Formula & Functional & Remark & Work of adhesion W$_{ad}$ for rigid separation [J m⁻²] \\
\hline
film of La$_{3}$Sc on Al$_{2}$O$_{3}$ & ML-r2SCAN meta-GGA & a learned potential made the glass & 3.43 \\